These calculated values have been blurred a little, so none is exact

monoclinic HfO2 [P21/c], C on O's site next to F on O's site by approximate HSE06 hybrid DFT → (2+/4+) defect level above the top of the valence band 2.37 eV